Estimates, from a fitted model

For each compound: ML-estimated lattice constant [ångströms]; ML-estimated Debye characteristic temperature [K]; ML-estimated enthalpy of formation ΔH_f [eV atom⁻¹]; ML-estimated Young modulus [GPa]
Tm3O4 (P4/mnc): 9.9 373 -3.9 175
Tm2ZnSe4 (Fd-3m): 11.5 225 -1.7 67
TmCu4Ga8 (I4/mmm): 8.4 347 -0.27 139
Ir0.93In0.2Te1.8 (Pa-3): 8.7 234 -0.37 127
HfS0.9Se1.1 (P-3m1): 3.66 207 -1.6 62
TaGeRu (F-43m): 6.5 272 -0.45 225
Gd3BCrO9 (P3): 8.7 381 -3.1 123
OsAl0.5In0.5 (Pm-3m): 3.75 319 -0.09 244
Gd2Cu17 (R-3m): 7.6 303 -0.11 121
RbInO2 (R-3m): 3.36 362 -1.8 130
KAlSi (P4/nmm): 4.28 348 -0.21 54
V0.15Nb2.85Co1.005S6 (P6322): 5.93 377 -1.2 147
Gd0.27Zr0.73Zn2 (Fd-3m): 7.8 303 -0.40 133
NaPrO2 (Fd-3m): 5.64 396 -2.9 118
NaGa11O17 (P63/mmc): 5.52 513 -2.2 165
GdHf2Te3 (P6/mmm): 4.39 232 -1.1 113